Learned estimates of DFT results for known or invented materials.

| Formula | Functional | Remark | Young's modulus (Y) [GPa] |
|---|---|---|---|
| amorphous Zr54Hf34Zn12 oxide | ML-r²SCAN+rVV10 | a learned potential made the glass | 138 |
| amorphous As13Ge9Se78 | ML-r²SCAN+rVV10 | a learned potential made the glass | 13 |
| amorphous W0.84Al0.16O2.29N0.31 | ML-r²SCAN+rVV10 | a learned potential made the glass | 52 |
| amorphous Al0.77B0.23O1.27N0.16 | ML-r²SCAN+rVV10 | a learned potential made the glass | 146 |
| amorphous S80Li20 oxide | ML-r²SCAN+rVV10 | a learned potential made the glass | 41 |
| amorphous HfO2-Ta2O5-GeO2-TeO2 (molar ratio 55.4:13:22.6:9) | ML-r²SCAN+rVV10 | a learned potential made the glass | 102 |
| amorphous Mg50Sn7Te43 | ML-r²SCAN+rVV10 | a learned potential made the glass | 39 |
| amorphous Te47Si43Ga10 | ML-r²SCAN+rVV10 | a learned potential made the glass | 33 |
| amorphous Fe58B42 | ML-r2SCAN meta-GGA | a learned potential made the glass; the modulus is about 15% above a fully relaxed glass's | 233 |
| amorphous Nb79Ti14Ba7 oxynitride with 23% N | ML-r²SCAN+rVV10 | a learned potential made the glass | 100 |
| amorphous SiO2-Li2O-Na2O (molar ratio 81.7:13:5.3) | ML-r²SCAN+rVV10 | a learned potential made the glass | 61 |
| amorphous SiO2-Al2O3-HfO2 (molar ratio 68.3:19.8:12) | ML-r²SCAN+rVV10 | a learned potential made the glass | 85 |
| amorphous Ge32Ga8As8Se52 | ML-r²SCAN+rVV10 | a learned potential made the glass | 28 |
| amorphous Hf66Co28Ta6 oxide | ML-r²SCAN+rVV10 | a learned potential made the glass | 136 |
| amorphous P57Al26Nb14W3 | ML-r2SCAN meta-GGA | a learned potential made the glass; the modulus is about 15% above a fully relaxed glass's | 103 |
| amorphous Te55Ge21Sn18Se6 | ML-r²SCAN+rVV10 | a learned potential made the glass | 24 |